Estimates, from a fitted model

Columns: ML-estimated energy gap [electronvolts]; ML-estimated volume per atom [Å³]; ML-estimated formation enthalpy [eV/atom]
Rb4PbI6 3.24 46.3 -1.37
BaLi2SiS4 4.22 21.6 -1.64
BiOBr0.2I0.8 1.72 23.7 -1.02
Na4CdBr6 4.69 28.1 -1.64
Sr2BiGaS5 2.29 24.7 -1.43
In0.5Fe0.5P 0.36 18.71 -0.30
Hf3Ag4S14 1.84 20.4 -0.82
Zn0.03Cd0.97S 2.45 24.9 -0.79
PdSnSe 0.38 20.6 -0.54
Ba3GeCr2S8 1.56 24.0 -1.49
Cs2Se0.94Te0.06I6 1.33 42.7 -0.77
Cd0.57Mg0.43Te 2.30 33.1 -0.72
CrCl 1.92 19.60 -0.89
Tl2SiS3 2.38 26.2 -0.64
EuAl2S4 (europium thioaluminate) 2.98 22.9 -1.76
Sr3Li4Hg3Ge3S14 2.80 22.2 -1.12